Learned estimates of DFT results for materials that may not exist (not first-principles results).

Compound  Symmetry  Case  Functional  Isochoric heat capacity [MJ/(m³ K)]
GaNbO4  Pnc2, orthorhombic  absolute temperature 300 K  ML-r2SCAN meta-GGA  2.88
FeY2S4  Pnma, orthorhombic  absolute temperature 300 K  ML-r2SCAN meta-GGA  1.64